Machine-learning estimates, not calculations

ML-estimated HSE06 hybrid DFT run on c-Si, substitutional magnesium paired with substitutional strontium (remark: shallow levels aren't counted) finished: transition level above valence band (+1/0) = 0.4 eV
ML-HSE06 hybrid DFT run on orthorhombic HfO₂ [Pca2₁, no. 29], substitutional lanthanum impurity at the hafnium site paired with a substitutional niobium impurity at the hafnium site (remark: shallow levels aren't counted) finished: transition level above valence band (+2/+1) = 0.45 eV